crystal, space group, functional, absorption threshold for vertical transitions at α = 1 μm⁻¹ [eV]
trigonal MnNbZn4GePdO12, "P-3, No. 147", ML-r2SCAN+U shifted to the HSE06 gap, 2.45
monoclinic CrKP2Se3S4, "C2, No. 5", ML-r2SCAN+rVV10 shifted to the HSE06 gap, 2.79
orthorhombic LaCuSe2, "Pmmn, No. 59", ML-r2SCAN+rVV10 shifted to the HSE06 gap, 2.08
rhombohedral CaCo2As2O8, "R-3, No. 148", ML-r2SCAN+U shifted to the HSE06 gap, 4.61
C5H10Cl2O6, P21, ML-r2SCAN+rVV10 shifted to the HSE06 gap, 6.63
KRbHgCl4, P21/m, ML-r2SCAN+rVV10 shifted to the HSE06 gap, 4.17
triclinic Mo2ZnMnO8, "P1, No. 1", ML-r2SCAN shifted to the HSE06 gap, 3.08
LiMg2CrF8, Cmmm, ML-r2SCAN+U shifted to the HSE06 gap, 6.62
Ba2PF, Fd-3m, ML-r2SCAN shifted to the HSE06 gap, 1.72
hexagonal V3Ca2O8, "P6_3, No. 173", ML-r2SCAN+U shifted to the HSE06 gap, 2.85
tetragonal CoIn2V2O9, "P4_2nm, No. 102", ML-r2SCAN+U shifted to the HSE06 gap, 2.61
Zn4Te3S, Pmn21, ML-r2SCAN+rVV10 shifted to the HSE06 gap, 2.40
tetragonal K2Rb3Cl3F2, "I4/mmm, No. 139", ML-r2SCAN+rVV10 shifted to the HSE06 gap, 6.51
triclinic SiH2C3F2, "P-1, No. 2", ML-r2SCAN+rVV10 shifted to the HSE06 gap, 5.03
triclinic CsW2NO2F14, "P-1, No. 2", ML-r2SCAN+rVV10 shifted to the HSE06 gap, 6.10
tetragonal In2BaSi15As8, "P-42m, No. 111", ML-r2SCAN+rVV10 shifted to the HSE06 gap, 1.52
orthorhombic CuYBaSeS2, "Cmcm, No. 63", ML-r2SCAN shifted to the HSE06 gap, 2.73
cubic NpLiCs2Cl6, "Fm-3m, No. 225", ML-r2SCAN+rVV10 shifted to the HSE06 gap, 4.22
CsLi4Sn2H5AuI5, P-1, ML-r2SCAN+rVV10 shifted to the HSE06 gap, 2.82
MnCr2Ge2F15, P21, ML-r2SCAN+U shifted to the HSE06 gap, 4.07
rhombohedral CeAg3Se3I, "R3m, No. 160", ML-r2SCAN+rVV10 shifted to the HSE06 gap, 1.54
orthorhombic Pt2VCuSb2, "Pmn2_1, No. 31", ML-r2SCAN shifted to the HSE06 gap, 1.03
Na2UO3, C2/m, ML-r2SCAN shifted to the HSE06 gap, 2.61
orthorhombic UPb3Se7, "Imm2, No. 44", ML-r2SCAN+rVV10 shifted to the HSE06 gap, 1.70